| formula | space group | method | formation energy [eV per atom] |
|---|---|---|---|
| Sr3Ta5Ag2F33 | C2/c | ML-r²SCAN | -3.52 |
| H14C11SN2O5 | P-1 | ML-r2SCAN+rVV10 | -0.33 |